- Ca8Mn6Al3Co3 [P-6m2]: ML-r²SCAN ε2^inter(3 eV) 7.9
- Sn9Cu2Zr3 [Immm, orthorhombic]: ML-r²SCAN ε2^inter(3 eV) 19.8